Estimates, from a fitted model

For each compound: ML-estimated bulk modulus [GPa]; ML-estimated polycrystalline shear modulus [GPa]; ML-estimated melting temperature [kelvins]
Ca2NiSeO6 (space group R-3m) is 130, 57, 1664
Fe0.3Co0.7B is 275, 142, 1706
Ho0.05Tm0.95 is 45.9, 29.0, 1706
Er2Hf4CN6 is 220, 160, 2950
Li0.2Ag1.8F is 79, 19.2, 897
TaGa is 187, 82, 1844
KCoSi2O6 is 87, 49.5, 1509
Zn2Ge is 71, 36.2, 789
Co1.24Mg0.76SiO4 (space group Fd-3m) is 181, 90, 1841
GaFe3S is 128, 63, 1378
nickel(II) hydride (NiH2) is 144, 60, 902
Zn1.95Ti0.05C3 is 92, 39.5, 1311
Ba4Zr3S9.99Se0.01 is 68, 33.0, 1773
Sb2Pd3S8 is 24.0, 14.4, 871
Ga3Se4 is 43.6, 22.0, 1231
GeLiTl is 47.6, 26.3, 711